Surrogate-model predictions

HfB12(110) (Fm-3m) grown on Lu2O3(110) (Ia-3) by surrogate r2SCAN+rVV10 (remark: this method failed a lab check: work of separation) → work of interfacial separation 2.9 J m-2
Zr(10-11) (P63/mmc) grown on RhSi(111) (P213) by surrogate r2SCAN+rVV10 → work of interfacial separation 4.6 J m-2
Nb3B4(001) (Immm) grown on In(110) (I4/mmm) by surrogate r2SCAN+rVV10 → work of interfacial separation 2.6 J m-2
P4/nmm BaHCl(001) on P42/mnm TiO2(110) by surrogate r2SCAN+rVV10 → work of interfacial separation 0.4 J m-2
TmIn3(100) (Pm-3m) grown on TiIr3(111) (Pm-3m) by surrogate r2SCAN+rVV10 → work of interfacial separation 3.4 J m-2
Fm-3m Th(110) on R-3m Sr2NI(11-20) by surrogate r2SCAN+rVV10 (remark: this method failed a lab check: work of separation) → work of interfacial separation 1.2 J m-2
PdS2(001) (Pbca) grown on MoSe2(0001) (P63/mmc) by surrogate r2SCAN+rVV10 → work of interfacial separation 0.4 J m-2
TiSi2(010) (Cmcm) grown on ZnSnP2(100) (I-42d) by surrogate r2SCAN+rVV10 (remark: this method failed a lab check: work of separation) → work of interfacial separation 1.6 J m-2
LaBr3(10-10) (P63/m) grown on BaSiF6(11-20) (R-3m) by surrogate r2SCAN+rVV10 → work of interfacial separation 0.2 J m-2
Ag(001)/PdSi(111) interface by surrogate r2SCAN+rVV10 (remark: this method has passed no lab check, and failed one on pairs that react) → work of separation (WoS) 2.1 J m-2
W(110) (Pm-3n) grown on Lu2O3(110) (Ia-3) by surrogate r2SCAN+rVV10 (remark: this method failed a lab check: work of separation) → work of interfacial separation 2.4 J m-2
Cm InGa3N4(010) [wurtzite (11-20)] on Pnma CaTiO3(010) by surrogate r2SCAN+rVV10 → work of interfacial separation 2.4 J m-2